Surrogate-model predictions

Crystal, Symmetry, System, Method, Migration barrier [eV]
4H-silicon carbide, P63mc, "Cr–vacancy pair moving on the C sublattice, charge state +1", surrogate DFT (r2SCAN), 4.93